Surrogate-model predictions (not first-principles results):

crystal, theory, shortest film–substrate distance [angstrom]
monoclinic NbAs₂(001)/orthorhombic SrZrO₃(010) junction, ML-r2SCAN+rVV10, 2.05
Im-3m Na(100) on Cmcm V2B3(010), ML-r2SCAN+rVV10, 2.81
cubic PbSe(100)/monoclinic TaON(100) junction, ML-r2SCAN+rVV10, 2.51
"Fm-3m Pt(111) on Fm-3m La(111), fit 2", ML-r2SCAN+rVV10, 2.66